Machine-learning estimates for real and hypothetical materials (not calculations)

ML-HSE06 run on W3SiN6 [P3] finished: estimated band gap = 0.30 eV
ML-r2SCAN+rVV10 run on P4/mbm Mo3B2(110)/Cmce Bi2TeO6(010) interface (remark: this method failed a lab check) finished: work of separation = 3.60 J/m²
ML-r2SCAN with HSE06's shift run on melt-quenched amorphous W–In–Zn–O (15.6 at.% W, 12.8 at.% In, 2.8 at.% Zn and 68.8 at.% O) (remark: a learned potential made the glass; this method failed a lab check) finished: estimated Tauc gap = 3.99 eV
ML-r2SCAN run on Hf4Sb3 (hafnium antimonide) [I-43d] finished: bulk modulus = 121 GPa
ML-r2SCAN run on intermetallic Nb5AlSn2(110) [I4/mcm] finished: work function = 4.39 eV
ML-r2SCAN+rVV10 run on Ca4NaTe4I [R3] finished: shear modulus = 19.5 GPa
ML-PBEsol run on Co2FeAl [P4/mmm] finished: phonon-limited resistivity at 300 K = 7.2 μΩ cm
ML-r2SCAN run on Gd2Sc3Bi3O12 (gadolinium scandium bismuth oxide) [R-3] finished: energy of formation = -2.80 eV/atom
ML-r2SCAN+rVV10 with HSE06 band edges run on R-3m CuAlO2(01-12) on Fd-3m ZnAl2O4(110) finished: valence offset (film less substrate) = 2.33 eV
ML-r2SCAN run on BaPd2Si2 (barium palladium silicide) [I4/mmm], (105) slab finished: surface energy = 0.79 J/m2
ML-r2SCAN run on Cr5Al5Ge6 (chromium aluminum germanide) [Amm2] finished: plasma frequency = 1.84 eV
ML-r2SCAN run on ScCr2Ga4 [I4/mmm] finished: plasma frequency = 2.41 eV
ML-r2SCAN run on CrNi5 [F-43m] finished: bulk modulus = 200 GPa
ML-HSE06 run on Ca2Zn2P3 (calcium zinc phosphide) [C2/m], (31-5) slab, from the bulk band edges finished: ionization energy = 3.72 eV
ML-r2SCAN+rVV10 run on scandium(III) telluride [P2_1/m] finished: hole mass = 0.40 m_e
ML-r2SCAN run on Nb5Co3Ni10C2 (niobium cobalt nickel carbide) [I4/mmm] finished: shear modulus = 96 GPa
ML-r2SCAN run on dinickel silicide [R-3], neutral Ni vacancy (V_Ni), μ_Ni at the Ni-rich limit finished: defect formation energy = 1.15 eV
ML-r2SCAN+rVV10 with HSE06 band edges run on F-43m zinc sulfide (110)/P-43m copper vanadium selenide (100) interface finished: valence offset (film less substrate) = -1.30 eV
ML-PBEsol + SOC run on intermetallic LaCu4Ag8 [P-31m] finished: phonon-limited resistivity at 300 K = 17.2 μΩ cm
ML-r2SCAN with HSE06's shift run on melt-quenched amorphous WTeS (atomic ratio W:Te:S = 24:16:60) (remark: a learned potential made the glass; this method failed a lab check) finished: estimated Tauc gap = 1.56 eV
ML-r2SCAN+rVV10 run on SeTeF2(120) [Pca2_1] finished: surface energy = 0.24 J/m2
an ML model of a dielectric-dependent hybrid + SOC run on junction between strontium hafnate and SrZr0.5Hf0.5O3 (substrate: KTa0.5Nb0.5O3(001)) (remark: this method failed a lab check) finished: hole barrier from the first layer into the second = 0.02 eV
ML-r2SCAN run on Sr2LaCu9Ag6 [P6/mmm] finished: shear modulus = 31.5 GPa
ML-HSE06 + SOC run on junction between SiGe (Ge content 9.375%) and SiGe (Ge content 87.5%) (substrate: Si0.25Ge0.75(001)) (remark: this method failed a lab check) finished: hole barrier from the first layer into the second = -0.48 eV
ML-PBEsol run on Cu6GaGe (copper gallium germanide) [I4mm] finished: phonon-limited resistivity at 300 K = 6.1 μΩ cm
ML-r2SCAN with hybrid band edges run on Hf0.6Nb0.4O2.2 deposited on gallium antimonide (remark: a learned potential made the glass; this method failed a lab check) finished: electron barrier = 1.31 eV
ML-r2SCAN+rVV10 run on monolayer HfSe2 on Nb2CS2 finished: unrelaxed work of separation = 0.28 J/m²
ML-r2SCAN+U run on Nb8O16As3 [C2/m] finished: estimated band gap = 0.00 eV
ML-r2SCAN run on Rh2CuSb (rhodium copper antimonide) [I4/mmm] finished: energy of formation = -0.30 eV/atom
ML-r2SCAN run on PdPt4S5 (palladium platinum sulfide) [P4_2/m] finished: shear modulus = 45.3 GPa
an ML model of a dielectric-dependent hybrid + SOC run on LaScO3/AgTa0.5Nb0.5O3 on BiYO3(001) (remark: this method failed a lab check) finished: electron barrier from the first layer into the second = -2.74 eV
ML-r2SCAN run on BaCuTe2 (barium copper telluride) [Cmcm] finished: bulk modulus = 35.2 GPa